La4BiCrSe2 (space group No. 10)
functional: ML-r2SCAN+rVV10
plasma frequency: 2.0 eV

Ag7La (space group No. 139)
functional: ML-DFT (r2SCAN)
plasma frequency: 4.5 eV